| compound | functional | remark | result |
|---|---|---|---|
| In0.1875Al0.75Ga0.0625As/In0.0625Al0.9375As0.75P0.25 on GaAs(001) | ML-HSE06+SOC | this method failed a lab check | ΔE<sub>v</sub> (In<sub>0.1875</sub>Al<sub>0.75</sub>Ga<sub>0.0625</sub>As relative to In<sub>0.0625</sub>Al<sub>0.9375</sub>As<sub>0.75</sub>P<sub>0.25</sub>) 0.3 eV |
| Zn(0001)–MoSi<sub>2</sub>N<sub>4</sub> monolayer interface | ML-r²SCAN+rVV10 with HSE06 band edges | this method failed a lab check | Schottky barrier height for electrons 0.3 eV |